Estimated by a model fitted to DFT

Task: estimate the ML-HSE06 result for a complex of the Hf_i defect and the Na_i defect at nearest-neighbour separation in monoclinic HfO2.
Answer: binding energy (positive if they attract) (between neutral defects) 0.89 eV

Task: estimate the ML-estimated HSE06 result for I at a site normally held by N and Ni at an interstitial site side by side in wurtzite GaN.
Answer: stabilization energy of the pair in I_N(+2) + Ni_i(+2) → I_N–Ni_i(+4) -1.58 eV

Task: estimate the estimated HSE06 result for interstitial lithium beside a vacancy on the silicon site in 3C-SiC.
Answer: binding energy with pair and constituents neutral 2.84 eV

Task: estimate the ML-HSE06 result for a single Ca atom replacing Ga as a nearest neighbour of an interstitial Fe atom in monoclinic Ga2O3.
Answer: binding energy (attraction positive) for Ca_Ga(-1) + Fe_i(+1) → Ca_Ga–Fe_i(0) 0.55 eV